# Output of a DFT surrogate for real and hypothetical materials (not simulated directly)

Formula & Space group & Method & Electron effective mass [m_e] \\
\hline
NaLuO3 & P-1 & ML-r²SCAN & 1.34 \\